## film of cubic Ag(111) on orthorhombic BaI2(101)
ML-r2SCAN+rVV10 results
remark: this method failed a lab check
interfacial work of separation: 0.5 J/m^2

## film of hexagonal Os(10-11) on cubic SiGe(110), lattice match 2
ML-r2SCAN+rVV10 results
remark: this method failed a lab check
interfacial work of separation: 4.3 J/m^2

## film of cubic LaRh2(100) on TiO2(101) [P42/mnm], lattice match 2
ML-r2SCAN+rVV10 results
remark: this method failed a lab check
interfacial work of separation: 2.2 J/m^2

## film of monoclinic MgV2O6(201) on tetragonal Bi2O2Se(112)
ML-r2SCAN+rVV10 results
remark: this method failed a lab check
interfacial work of separation: 0.4 J/m^2

## film of rhombohedral Ba3As2O8(0001) on hexagonal Nb2AlC(0001)
ML-r2SCAN+rVV10 results
remark: this method failed a lab check
interfacial work of separation: 1.3 J/m^2

## film of cubic Cu(111) on hexagonal WS2(0001)
ML-r2SCAN+rVV10 results
remark: this method failed a lab check
interfacial work of separation: 0.8 J/m^2

## film of trigonal Ta2C(01-11) on cubic GeTe(100)
ML-r2SCAN+rVV10 results
remark: this method failed a lab check
interfacial work of separation: 2.0 J/m^2

## film of cubic SiGe(110) on cubic RuGe(100)
ML-r2SCAN+rVV10 results
remark: this method failed a lab check
interfacial work of separation: 2.6 J/m^2

## film of orthorhombic Ba5Sb4(001) on hexagonal ZrNi3(10-10)
ML-r2SCAN+rVV10 results
remark: this method failed a lab check
interfacial work of separation: 1.9 J/m^2

## R-3 CaSnO3(01-12) on P-3m1 La2O2S(0001)
ML-r2SCAN+rVV10 results
remark: this method failed a lab check
interfacial work of separation: 1.3 J/m^2

## film of cubic Pd(110) on orthorhombic BiInO3(100)
ML-r2SCAN+rVV10 results
remark: this method failed a lab check
interfacial work of separation: 1.7 J/m^2

## film of orthorhombic Fe3C(011) on cubic LaRu2(111)
ML-r2SCAN+rVV10 results
remark: this method failed a lab check
interfacial work of separation: 3.4 J/m^2

## film of trigonal CaMg2N2(0001) on tetragonal SrWO4(112), lattice match 2
ML-r2SCAN+rVV10 results
remark: this method failed a lab check
interfacial work of separation: 0.8 J/m^2

## film of hexagonal MoSe2(0001) on tetragonal Ga2AsP(100) [zincblende (110)]
ML-r2SCAN+rVV10 results
remark: this method failed a lab check
interfacial work of separation: 0.3 J/m^2

## film of orthorhombic La3TaO7(110) on cubic GaAs(100), lattice match 2
ML-r2SCAN+rVV10 results
remark: this method failed a lab check
interfacial work of separation: 1.3 J/m^2

## film of cubic FeCo(110) on rhombohedral YOF(0001)
ML-r2SCAN+rVV10 results
remark: this method failed a lab check
interfacial work of separation: 0.5 J/m^2

## film of cubic Pt(100) on hexagonal Al5C3N(0001)
ML-r2SCAN+rVV10 results
remark: this method failed a lab check
interfacial work of separation: 2.3 J/m^2

## film of tetragonal YSi2(001) on monoclinic CuAl(001)
ML-r2SCAN+rVV10 results
remark: this method failed a lab check
interfacial work of separation: 2.6 J/m^2

## Fm-3m BaS(100) on Fd-3m MgAl2O4(100)
ML-r2SCAN+rVV10 results
remark: this method failed a lab check
interfacial work of separation: 1.3 J/m^2

## film of cubic LiF(100) on tetragonal CdSnAs2(110)
ML-r2SCAN+rVV10 results
remark: this method failed a lab check
interfacial work of separation: 0.2 J/m^2

## P4/nmm PrOCl(001) on R-3c InF3(11-20)
ML-r2SCAN+rVV10 results
remark: this method failed a lab check
interfacial work of separation: 0.7 J/m^2

## Cmcm HfGe2(010) on R-3m SrCN2(01-12)
ML-r2SCAN+rVV10 results
remark: this method failed a lab check
interfacial work of separation: 1.0 J/m^2

## Pnma Co2Si(100) on P63/mmc MoS2(0001)
ML-r2SCAN+rVV10 results
remark: this method failed a lab check
interfacial work of separation: 1.8 J/m^2

## film of tetragonal CaHI(001) on orthorhombic NaAlF4(010)
ML-r2SCAN+rVV10 results
remark: this method failed a lab check
interfacial work of separation: 0.2 J/m^2